Estimates, from a fitted model

Columns: ML-estimated indentation hardness [GPa]; ML-estimated melting temperature [K]; ML-estimated formation enthalpy [eV/atom]; ML-estimated bulk modulus [GPa]
Mo0.02W0.98N0.86 | 22 2392 -0.27 396
SrAl2GeSe6 | 4.2 1179 -1.12 37.2
Ti0.77W0.23C [Fm-3m, no. 225] | 34 3256 -0.83 276
B4MoPt2 | 12 1788 -0.26 283
Mn6Na7 | 0.8 819 0.14 22.6
Gd2Eu2Pb | 1.0 1409 -0.49 32.7
Al2V5Ge | 9 1735 -0.34 156
AuGeSe | 2.9 818 -0.14 66
Ru5Ge3 | 7.3 1732 -0.20 227
CsIr | 1.4 925 0.24 25.7
NbSMoBr | 4.1 1480 -0.89 75
Tl4PbSb3 | 1.0 592 -0.08 36.9
Hf11Ge8 [Pnma, no. 62] | 6.5 2388 -0.79 142
Al2.9285Ni1.9495Rh0.1Fe0.022 | 14 1615 -0.60 143
Li3Sm0.94Eu0.06Sb2 | 2.7 1400 -0.90 43.6
Cs2CoAg3I3Cl4 | 0.9 678 -1.04 15.1
Sc2ZnGa2SeS6 | 3.6 1355 -1.44 59